Machine-learned estimates follow: all values approximate what the named method would give, and none is a calculation or measurement. Some random noise has been added.

What does ML-predicted HSE06 give for the pair binding energy (> 0 is attractive) for neutral defects of Ge on Si's site next to Mg on Si's site in diamond cubic Si (Fd-3m)? about 0.2 eV.
Question: For the complex formed by interstitial N and interstitial vanadium in germanium, what is the binding energy (positive if they attract) (between neutral defects) in ML-predicted HSE06? Answer: 2.6 eV.
Note that the ML-predicted HSE06 trap binding energy (last interstitial only, all species neutral, positive if trapped) for Cl at an interstitial site trapped by a complex of one vacancy and four In on adjoining lattice sites in silicon-I is about 4.0 eV.
The value we adopt for the ML-predicted HSE06 total binding energy (neutral cluster relative to all its separate neutral parts, positive if bound) of a vacancy with two C and two Al on neighbouring lattice sites in diamond-cubic Ge (Fd-3m) is 0.48 eV.
ML-predicted HSE06 interstitial-to-cluster binding energy for Ge containing a single S interstitial attached to a vacancy whose nearest neighbours include three Ga (remark: all defects neutral): 5.48 eV.
System: the Na interstitial trapped by a vacancy with two As on neighbouring lattice sites in diamond-cubic germanium (Fd-3m); functional: ML-predicted HSE06; neutral-interstitial binding energy: 1.7 eV.
The ML-predicted HSE06 functional places the association energy (positive if bound) for neutral defects for a pair made of a F interstitial and substitutional Ni in diamond cubic silicon (No. 227) at about 0.80 eV.
